Estimates, from a fitted model

For each compound: ML-estimated E_g [eV]; ML-estimated polycrystalline Young's modulus [GPa]; ML-estimated volume per atom [Å³]; ML-estimated thermal conductivity [W/(m K)]; ML-estimated heat of formation [eV per atom]
CsBi₃Se₄.₈₅S₀.₁₅, 0.49 39 32 0.470 -0.53
MnCoB2S5, 2.05 74 16.4 3.29 -0.67
Ca₂GaTa₀.₉₉Os₀.₀₁O₆, 4.11 220 11.5 3.43 -3.1
GeW2C10Br0.5I1.5O10, 2.70 24 19.4 3.45 -0.72
Ba₂HgTe₃, 1.47 41 37 0.56 -1.4
NaCs2ZnO2, 2.73 34 22 0.84 -1.4
CaSc2ZrSe6, 1.23 69 25 1.85 -1.8
Mg₁.₉₅Ni₀.₀₅Ge, 0.69 100 21 4.20 -0.35
Ga₁.₆Cu₀.₁S₂.₉, 2.61 57 22 3.05 -0.9
BaSr(WO₄)₂, 4.80 80 15.2 2.63 -2.8
Li3Ca3Dy2P5S20, 2.89 49 22 1.02 -1.3
NaInGe3Se8, 2.22 33 27 0.70 -0.53
CdAlSeP, 2.54 79 24 6.4 -0.74
CsZnI3, 4.00 15 43 0.410 -1.2
Ca2Eu4Te3Ru4O16, 1.19 130 13.9 2.56 -2.2
Mo₀.₃W₀.₇S₁.₄₄Se₀.₅₆, 1.87 100 18.5 36.0 -0.9